Formula & Space group & Method & Result \\
\hline
CsSmSi3O8 & Pca21 & ML-HSE & clamped-ion dielectric permittivity ε(∞) 2.64 \\
ZnZrO$_3$ & #87 & ML-HSE & clamped-ion dielectric permittivity ε(∞) 3.58 \\
Sr$_2$Ca$_4$Be$_8$Ru$_2$O$_{19}$ & #173 & ML-HSE & clamped-ion dielectric permittivity ε(∞) 3.72 \\
MgZnSSe & #156 & ML-r²SCAN & electronic part of the relative permittivity at the r²SCAN level 4.90 \\